These calculated values have been blurred a little, so none is exact

Task: estimate the approximate HSE06 result for a defect pair of a substitutional Ti impurity at the Hf site and a substitutional Lu impurity at the Hf site in baddeleyite-type hafnium oxide.
Answer: binding energy ((Lu_Hf-Ti_Hf)²⁻ formed from Lu_Hf⁻ + Ti_Hf⁻, > 0 is attractive) -0.34 eV

Q: What does approximate HSE06 give for a defect pair of a substitutional Ti impurity at the Si site and a substitutional Cl impurity at the C site in 4H-silicon carbide?
A: The binding energy ((Cl_C-Ti_Si)⁻ formed from Cl_C⁻ + Ti_Si⁰, > 0 is attractive) is 1.1 eV.

Task: estimate the approximate HSE06 result for a defect pair of H in an interstitial position and a substitutional La impurity at the Hf site in ordered Hf0.5Zr0.5O2 (Pc) (alloy in an ordered configuration) (remark: the host may rearrange around La_Hf–H_i(+2); the host may rearrange around La_Hf(+1)).
Answer: binding energy ((La_Hf-H_i)²⁺ formed from La_Hf⁺ + H_i⁺, > 0 is attractive) -0.04 eV